Machine-learning estimates, not calculations

compound; theory; remark; work of separation W_sep [J/m2]
LaCuOS(001) [P4/nmm] deposited on CaTe(100) [Fm-3m]; ML-r²SCAN+rVV10; -; 0.86
LiGa(100) [Fd-3m] deposited on TaRu(101) [P4/mmm]; ML-r²SCAN+rVV10; -; 2.81
Cs2PtCl6(111) [Fm-3m] deposited on V2O5(001) [P21/m]; ML-r²SCAN+rVV10; -; 0.17
I4/mmm In(001) on R-3m Bi(0001); ML-r²SCAN+rVV10; -; 0.55
FeRh(100) [Pm-3m] deposited on Ca2Ge(100) [Pnma]; ML-r²SCAN+rVV10; this method failed a lab check: work of separation; 2.33
VRh3(100) [Pm-3m] deposited on Cu2WS4(001) [I-42m]; ML-r²SCAN+rVV10; this method failed a lab check: work of separation; 2.22
P63/mcm Ti5Si3(0001) on Fm-3m Ar(111); ML-r²SCAN+rVV10; this method failed a lab check: work of separation; 0.24
P-3m1 Ti2O(01-11) on P6/mmm ZrB2(11-20); ML-r²SCAN+rVV10; -; 3.64
ThRh3(100) [Pm-3m] deposited on Cu3Sn(001) [Pmmn]; ML-r²SCAN+rVV10; -; 3.56
YRh2(110) [Fd-3m] deposited on Rb2PtS2(001) [Immm]; ML-r²SCAN+rVV10; this method failed a lab check: work of separation; 1.23
TaNi3(010) [Pmmn] deposited on YF3(010) [Pnma]; ML-r²SCAN+rVV10; this method failed a lab check: work of separation; 0.93
Ni5Ge3(110) [C2] deposited on NiGe(001) [Pnma]; ML-r²SCAN+rVV10; -; 3.15
TmTl(111) [Pm-3m] deposited on Ta2Te3(20-1) [C2/m]; ML-r²SCAN+rVV10; -; 1.36
Zr5Ge3(0001) [P63/mcm] deposited on Bi(0001) [R-3m]; ML-r²SCAN+rVV10; -; 1.98
WC(11-20) [P-6m2] deposited on ThSe(100) [Fm-3m]; ML-r²SCAN+rVV10; -; 2.72
I4/m Ta4N5(100) on Cmcm ScSi(010); ML-r²SCAN+rVV10; -; 2.5
ScPt(111) [Pm-3m] deposited on Hf5Si3(0001) [P63/mcm]; ML-r²SCAN+rVV10; -; 4.32
NbGe2(0001) [P6222] deposited on ThGe(100) [Fm-3m]; ML-r²SCAN+rVV10; -; 2.61
NbB(001) [Cmcm] deposited on ZnTe(110) [F-43m]; ML-r²SCAN+rVV10; this method failed a lab check: work of separation; 1.5
LaH2(110) [Fm-3m] deposited on ZnSiAs2(101) [I-42d]; ML-r²SCAN+rVV10; this method failed a lab check: work of separation; 1.54
AuZn(100) [Pm-3m] deposited on Lu(10-11) [P63/mmc]; ML-r²SCAN+rVV10; -; 3.71
Ga2Se3(010) [Cc] deposited on CaS(100) [Fm-3m]; ML-r²SCAN+rVV10; -; 0.6
CaSe(100) [Fm-3m] deposited on CuAlO2(01-12) [R-3m]; ML-r²SCAN+rVV10; -; 0.55
Ga(001) [Cmce] deposited on TaRu(101) [P4/mmm]; ML-r²SCAN+rVV10; -; 3.05